Estimates from a network trained on simulations for real and hypothetical materials (not calculations)

With ML-DD-RSH-CAM with spin-orbit coupling, we obtain for Sn3PbS4 (space group #1) a predicted band gap of 1.29 eV.

With ML-HSE06 hybrid DFT, we obtain for SrSiS3 (space group #14) a predicted band gap of 4.02 eV.

With ML-HSE06 hybrid DFT, we obtain for CsSbTe (space group #148) a predicted band gap of 1.58 eV.

Calculations on Gd6Y4Sn10O25 (space group C2/m) with ML-HSE06 hybrid DFT yield a predicted band gap of 2.12 eV.

With ML-HSE06 hybrid DFT, we obtain for Sr10Sn3As5Au (space group #108) a predicted band gap of 0.77 eV.

Calculations on C9H6N6 (space group #2) with ML-HSE06 hybrid DFT yield a predicted band gap of 4.28 eV.

With ML-HSE06 hybrid DFT, we obtain for CsRbBeCl4 (space group #11) a predicted band gap of 6.90 eV.

Calculations on ordered K0.25Rb0.75Li2Sb (space group #123) with ML-G0W0 with spin-orbit coupling yield a predicted band gap of 1.77 eV.